These calculated values have been blurred a little, so none is exact.

Turning to the tetragonal ZnF2(100)/cubic FeSi(100) interface, the approximate r2SCAN+rVV10 with HSE06 band edges conduction offset (film less substrate) amounts to 1.40 eV.
Property: conduction offset (film less substrate); system: the orthorhombic GdAlO3(100)/rhombohedral ZnTiO3(10-14) interface (remark: 4f levels left out); approximate r2SCAN+rVV10 with HSE06 band edges value: about 2.73 eV.
Based on approximate r2SCAN+rVV10 with HSE06 band edges, the conduction offset (film less substrate) for the rhombohedral Bi2Se3(0001)/rhombohedral Bi2Te2Se(0001) interface is estimated at 0.25 eV.
This section concerns the hexagonal InN(0001)A/tetragonal BaSe3(100) interface, whose conduction offset (film less substrate) in approximate r2SCAN+rVV10 with HSE06 band edges is -1.9 eV.
